Formula  Symmetry  Theory  Highest phonon frequency [cm-1]
tetragonal AgMg2AlS4  I-42m, #121  ML-DFT-r2SCAN  486
GaTaO4  P21/c  ML-DFT-r2SCAN  868
Mn16SnPd24Pb7  Pmmn  ML-DFT-r2SCAN  219
monoclinic Rb2Pb3Cl8  C2/m, #12  ML-r2SCAN+rVV10  211
tetragonal BaCu2O4  I4_1/a, #88  ML-DFT-r2SCAN  682
Ba6Zr3Zn6P4O28  P1  ML-DFT-r2SCAN  1057
trigonal MgMnTeO6  P-31c, #163  ML-r2SCAN+U  745
LiYAuAl  F-43m  ML-DFT-r2SCAN  345